Approximate values from a learned model for materials that may not exist.

| Compound | Symmetry | System | Method | Remark | Result |
|---|---|---|---|---|---|
| MgRuCrS4 | Imma | - | ML-r²SCAN | - | hole effective mass 1.91 m₀ |
| amorphous Si38Sb19Te32S11 | - | - | ML-r²SCAN | a learned potential made the glass | static relative permittivity ε_r 15.5 |
| PdSc2O4 | P2/c, No. 13 | - | ML-r²SCAN | - | estimated energy band gap 1.17 eV |
| amorphous Hf75Si23Ga2 oxide | - | - | ML-r2SCAN+rVV10 | a learned potential made the glass | E-modulus 125 GPa |
| Sr4H2N (100) | I4_1/amd, No. 141 | - | ML-RPBE | - | nitrogen adsorption energy calculated with the RPBE functional -0.70 eV |
| Ge0.27Sb0.07Te0.39Se0.27 glass | - | - | ML-HSE06 | a learned potential made the glass | estimated band gap excluding tail states 1.52 eV |
| Pd9Pb | Cmmm, No. 65 | - | ML-r²SCAN | - | enthalpy of formation -0.10 eV/atom |
| ScTi2Al5 | P4/mmm | (111) surface | ML-PBEsol | - | work function Φ 4.16 eV |
| GeO2 (123) | Ibam, No. 72 | from the bulk band edges | ML-r²SCAN | - | VBM depth below vacuum 9.36 eV |
| AlAs0.5625Sb0.4375/MgS0.75Te0.25 on InP(001) | - | - | ML-HSE06 + SOC | this method failed a lab check | barrier height for holes going from AlAs0.5625Sb0.4375 to MgS0.75Te0.25 1.44 eV |
| LaSiBO5 | P31 | Pb on O's site | ML-r2SCAN with HSE06 band edges | further charges may be stable | acceptor ionization energy (0/-) 4.29 eV |
| tetragonal TiAl(101) deposited on rhombohedral Ba3As2O8(01-15) | - | - | ML-r2SCAN+rVV10 | this method failed a lab check | separation work 1.53 J/m2 |
| Sr2OTe | P4/nmm | Te vacancy | ML-HSE06 | further charges may be stable | charge-state transition level (+/0) referenced to the VBM 2.42 eV |
| SmO(OH) | P21/m | - | ML-r²SCAN | without LO-TO splitting | highest phonon wavenumber at q = 0 (without LO–TO splitting) 3750 cm-1 |
| Sr5P8 | C2/m | Si on P's site, in the growth that favours it most | ML-r2SCAN+rVV10 with HSE06 band edges | further charges may be stable | formation energy ΔE_f with the Fermi level at the center of the bandgap 0.40 eV |
| Ca2ZnAsP | Cmc2_1, No. 36 | - | ML-HSE06 | - | estimated energy band gap 1.42 eV |